Compound  Space group  Method  Estimated band gap in the presence of spin-orbit coupling [eV]
tetragonal NbPtAl2  P4/mmm  ML-r²SCAN  0.00
monoclinic O3Ag3Pb  C2/m  ML-r²SCAN  0.02
tetragonal Ba4Mg3Au  P4/mmm  ML-r²SCAN  0.00
tetragonal IrVS4  I4_1md  ML-GW (G0W0 from r²SCAN)  0.45
orthorhombic Rb2LiTaSe4  Fddd  ML-r²SCAN+rVV10  2.41
Ca4BiNTe  Cmcm  ML-r²SCAN+rVV10  0.67
rhombohedral K3Bi2Pd3O6  R-3m  ML-HSE  0.08
orthorhombic MgScAl3O7  Cmm2  ML-HSE  5.98
tetragonal La14MgBi  P4/mmm  ML-r²SCAN  0.00
triclinic Ag3Au7Al2  P-1  ML-r²SCAN  0.00
TlSn2Cl5  I4/mcm  ML-r²SCAN+rVV10  3.02
Nb3CS3  P21/m  ML-r²SCAN+rVV10  0.00